I4/mmm Pa(110) on I41/amd BaCu2O2(100) by ML-r²SCAN+rVV10 with HSE06 band edges (remark: this method failed a lab check) => φ_Bn 0.30 eV
P6222 NbSi2(10-10) on Pnma YScO3(001) by ML-r²SCAN+rVV10 with HSE06 band edges (remark: this method failed a lab check) => φ_Bn 2.55 eV
CaWO₄(001) covered by V₂GaC(0001) by ML-r²SCAN+rVV10 with HSE06 band edges (remark: this method failed a lab check) => φ_Bn 0.90 eV
AlInP₂(112) [zincblende (110)] covered by Cu₂SnTe₃(010) by ML-r²SCAN+rVV10 with HSE06 band edges (remark: this method failed a lab check) => φ_Bn 1.16 eV
P213 RhSi(100) on 4H SiC(10-10) by ML-r²SCAN+rVV10 with HSE06 band edges (remark: this method failed a lab check) => φ_Bn 1.78 eV
Pmmn Ag3Sn(100) on P-42m AgIn5Se8(001) by ML-r²SCAN+rVV10 with HSE06 band edges (remark: this method failed a lab check) => φ_Bn -0.16 eV
SiGe(110) covered by Sc₃InN(110) by ML-r²SCAN+rVV10 with HSE06 band edges (remark: this method failed a lab check) => φ_Bn 0.82 eV
BaZnF₄(010) covered by RuO₂(101) by ML-r²SCAN+rVV10 with HSE06 band edges (remark: this method failed a lab check) => φ_Bn 2.70 eV
P4/mmm MnPd(001) on P63/mmc MgMoN2(10-10), fit 2 by ML-r²SCAN+rVV10 with HSE06 band edges (remark: this method failed a lab check) => φ_Bn 1.46 eV
RuP₂(101) covered by IrSi(010) by ML-r²SCAN+rVV10 with HSE06 band edges (remark: this method failed a lab check) => φ_Bn 0.47 eV
AcOBr(001) covered by Cu(110), lattice match 2 by ML-r²SCAN+rVV10 with HSE06 band edges (remark: this method failed a lab check) => φ_Bn 1.39 eV
BP(110) covered by TiSe₂(0001) by ML-r²SCAN+rVV10 with HSE06 band edges (remark: this method failed a lab check) => φ_Bn 1.20 eV
PbSe(110) covered by Sr₃SnO(100) by ML-r²SCAN+rVV10 with HSE06 band edges (remark: this method failed a lab check) => φ_Bn -0.42 eV
RuP₂(101) covered by δ-NbN(100) by ML-r²SCAN+rVV10 with HSE06 band edges (remark: this method failed a lab check) => φ_Bn 0.58 eV
PbS(100) covered by CoPt(100) by ML-r²SCAN+rVV10 with HSE06 band edges (remark: this method failed a lab check) => φ_Bn -0.07 eV
Na₂Se(110) covered by Pt₂Si(100) by ML-r²SCAN+rVV10 with HSE06 band edges (remark: this method failed a lab check) => φ_Bn 0.80 eV
SnTe₃(001) [P2₁/m] covered by hexagonal C(0001) by ML-r²SCAN+rVV10 with HSE06 band edges (remark: this method failed a lab check) => φ_Bn 0.17 eV
FeAs₂(101) covered by V(110) by ML-r²SCAN+rVV10 with HSE06 band edges (remark: this method failed a lab check) => φ_Bn 0.64 eV
ScNbO₄(010) covered by Cu(110) by ML-r²SCAN+rVV10 with HSE06 band edges (remark: this method failed a lab check) => φ_Bn 0.92 eV
Cmcm FeAl6(100) on I-42d CdSnP2(101), fit 3 by ML-r²SCAN+rVV10 with HSE06 band edges (remark: this method failed a lab check) => φ_Bn 0.43 eV
ZnF₂(101) covered by ZrH₂(101) by ML-r²SCAN+rVV10 with HSE06 band edges (remark: this method failed a lab check) => φ_Bn 1.16 eV
Ba₂CaWO₆(110) covered by Nb₃Ge(100) by ML-r²SCAN+rVV10 with HSE06 band edges (remark: this method failed a lab check) => φ_Bn 0.47 eV
Hf₂N₂S(0001) covered by TaC(100) by ML-r²SCAN+rVV10 with HSE06 band edges (remark: this method failed a lab check) => φ_Bn 0.04 eV
trigonal GeO₂(10-11) covered by MgPd(110) by ML-r²SCAN+rVV10 with HSE06 band edges (remark: this method failed a lab check) => φ_Bn 0.53 eV
CaAgAs(10-10) covered by VNi₃(112) by ML-r²SCAN+rVV10 with HSE06 band edges (remark: this method failed a lab check) => φ_Bn -0.05 eV
MgI₂(0001) covered by NiB(010) by ML-r²SCAN+rVV10 with HSE06 band edges (remark: this method failed a lab check) => φ_Bn 1.68 eV
LaOS(110) covered by LaCu₂(10-11) by ML-r²SCAN+rVV10 with HSE06 band edges (remark: this method failed a lab check) => φ_Bn 0.80 eV
P213 CoSi(100) on Fddd Ag2SeO4(001) by ML-r²SCAN+rVV10 with HSE06 band edges (remark: this method failed a lab check) => φ_Bn 0.42 eV
SrO(100) covered by Ni₂Ge(001) by ML-r²SCAN+rVV10 with HSE06 band edges (remark: this method failed a lab check) => φ_Bn 1.76 eV
InAs(110) covered by Pd(110) by ML-r²SCAN+rVV10 with HSE06 band edges (remark: this method failed a lab check) => φ_Bn -0.26 eV
P63/mmc Cd(0001) on Cmc21 Si2N2O(010) by ML-r²SCAN+rVV10 with HSE06 band edges (remark: this method failed a lab check) => φ_Bn 4.27 eV
KF(100) covered by PtSi(100) by ML-r²SCAN+rVV10 with HSE06 band edges (remark: this method failed a lab check) => φ_Bn 2.75 eV